Approximate values: calculated results with some random noise added.

Turning to interstitial Cl at the Si₀.₅Ge₀.₅/Si(111) interface (1.95 × 10¹⁴ atoms per square centimeter) (remark: the alloy is an ordered stand-in), the approximate DFT (r2SCAN) partitioning energy (bulk Si₀.₅Ge₀.₅ minus bulk Si) amounts to -0.20 eV.
Estimated binding energy of the complex (isolated defects minus complex) for neutral defects for Sc substituting for Si adjacent to Sc substituting for Si in 4H-SiC (approximate hybrid DFT (HSE06)): about -0.3 eV.
Applied to Zn migration by the vacancy mechanism in Mo (Im-3m, bcc, on Mo's site, paired with a vacancy of Mo), approximate DFT (r2SCAN) gives the binding energy of the solute-vacancy pair (positive when bound) as 0.2 eV.
The approximate hybrid DFT (HSE06) data give the E_mig for 3D diffusion for Cr migration by the interstitial mechanism in GaSb (F-43m, zinc-blende, charge +1, unpaired electrons: 5) as about 0.8 eV.
This section concerns V(La)-mediated Hf(La) diffusion in hexagonal La₂O₃ (-2 charge state), whose migration barrier ΔE_m in all three dimensions (upper limit) in approximate DFT (r2SCAN) is 3.3 eV.
The approximate r2SCAN+rVV10 with HSE06 band edges result for the ΔE_v (BeP₂ relative to HfS₂) of a BeP₂(111̄)/HfS₂(0001) heterostructure is about 0.93 eV.
This section concerns F on O's site next to interstitial H in beta-Ga2O3 (C2/m), whose binding energy of the complex (isolated defects minus complex) for neutral defects in approximate hybrid DFT (HSE06) is about 0.72 eV.
Next is V(Ta)-mediated Cr(Ta) diffusion in bcc Ta, where approximate DFT (r2SCAN) puts the binding energy of the solute-vacancy pair (positive when bound) at 0.3 eV.
In the case of Laᵢ migration in wurtzite GaN (+3 charge state) (remark: In r2SCAN a form with the displaced host atom further from the guest, or the host further rearranged, lies up to 0.8 eV below the lowest compact form), the migration barrier ΔE_m in all three dimensions (upper limit) from approximate DFT (r2SCAN) is about 0.99 eV.
The approximate DFT (r2SCAN) result for the barrier to migration in the [0 0 1] direction of Bᵢ migration in monoclinic HfO₂ (+3 charge state) is 0.32 eV.
Approximate hybrid DFT (HSE06) | interstitial H in 3C-SiC (F-43m) | metastable transition level ε(0/−) measured down from the CBM | 0.98 eV
Turning to Hf substituting for Al adjacent to Si substituting for Al in alpha-Al₂O₃ (remark: Hf_Al–Si_Al(-4) can rearrange into a lower defect; some electrons of Hf_Al–Si_Al(-4) may be the host's own), the approximate PBE0 transition level ε(2−/4−) measured from the VBM amounts to about 7.87 eV.
With approximate r2SCAN (VASP, unrelaxed, k points: 4, spin orbit: False), the dopant segregation energy referenced to the bulk for Sb substituting for Si in atomic layer 1 of the interface between amorphous Ti₀.₅₀Si₀.₅₀ and Si (site 3, coordinated by 4 Ti and 2 Si, sample 7) is about -1.14 eV.
Approximate hybrid DFT (HSE06) predicts the segregation energy E_seg from the InP interior for germanium substituted for aluminum or indium at the interface between In₀.₅Al₀.₅As and the InP(001) substrate (1.43 × 10¹⁴ atoms per square centimeter) to be -0.1 eV.
The short answer is that the approximate PBE0 transition level ε(0/−) measured from the VBM for S substituting for O adjacent to the Li interstitial in monoclinic HfO₂ (P2₁/c) (remark: some electrons of S_O–Li_i(0) may be the host's own; some electrons of S_O–Li_i(-1) may be the host's own; a level of S_O–Li_i may be missing) is about 5.80 eV.
Checked the approximate r2SCAN (VASP, unrelaxed) change in electron barrier height (ΔΦ_B,n) for substitutional As on Ge site 4 (4 Ti, 1 Ge and 2 Si neighbors) in the amorphous Ti₀.₆₂(Si,Ge)0.38 contact film on Si₀.₅Ge₀.₅ (sample 1) and got about -0.15 eV.
When 1L-PtTeS/1L-WSe₂ (remark: unreliable, as it has next to no gap; this method failed a lab check: barrier for holes) is treated with approximate r2SCAN+rVV10 with HSE06 band edges, the ΔE_v (WSe₂ relative to PtTeS) is about 0.7 eV.
The approximate r2SCAN+rVV10 with HSE06 band edges result for the ΔE_c (CdSiAs₂ relative to TaRuSb) of a CdSiAs₂(101)/TaRuSb(110) heterostructure is -0.70 eV.
